Surrogate-model predictions

| Crystal | Method | Remark | Work of separation [J/m²] |
|---|---|---|---|
| P4/mbm Nb3B2(110) on R-3c Ga2O3(0001) | surrogate r²SCAN+rVV10 | this method failed a lab check: work of separation | 2.74 |
| film of orthorhombic RuSb₂(010) on chalcopyrite CaGeN₂(110) | surrogate r²SCAN+rVV10 | - | 0.78 |